Machine-learning estimates, not calculations

Calculations on a nearest-neighbor $\mathrm{Sr_{Hf}}$–$\mathrm{Na_{Hf}}$ pair in m-hafnium oxide with ML-predicted HSE06 hybrid DFT yield an E$_{b}$ (energy released on pairing) for neutral pair from neutral constituents of 1.51 eV. With estimated HSE06 hybrid DFT, we obtain for Pt on C's site next to vanadium (V, which isn't a vacancy) on C's site in 3C-SiC (F-43m) an E$_{b}$ (energy released on pairing) for E$_{F}$ at the CBM of 1.1 eV.